Neural-network predictions for materials that may not exist (not simulated directly)

Al3Sc(111) on LiGaO2(100) (β-NaFeO2 structure) by ML-r2SCAN+rVV10 with HSE06 band edges -> electron barrier 1.0 eV
Sr(111) bonded to NaCl(001) (rock salt structure) by ML-r2SCAN+rVV10 with HSE06 band edges -> electron barrier 1.1 eV
CuAu(101) bonded to Zr-terminated SrZrO<sub>3</sub>(010) (orthorhombic perovskite structure) by ML-r2SCAN+rVV10 with HSE06 band edges -> electron barrier 2.3 eV
Ni(111) bonded to MgO(001) (rock salt structure) by ML-r2SCAN+rVV10 with HSE06 band edges -> electron barrier 3.5 eV
AgMg(110) bonded to BaO-terminated BaZrO<sub>3</sub>(001) (cubic perovskite structure) by ML-r2SCAN+rVV10 with HSE06 band edges -> electron barrier 1.3 eV
Co(0001) bonded to Na<sub>2</sub>O(110) (antifluorite structure) by ML-r2SCAN+rVV10 with HSE06 band edges -> electron barrier 0.6 eV
Tl(0001) bonded to LaScO<sub>3</sub>(100) (orthorhombic perovskite structure) by ML-r2SCAN+rVV10 with HSE06 band edges -> electron barrier 2.3 eV
Pb(001) on ZnAl2O4(001) (spinel structure) by ML-r2SCAN+rVV10 with HSE06 band edges -> electron barrier 2.4 eV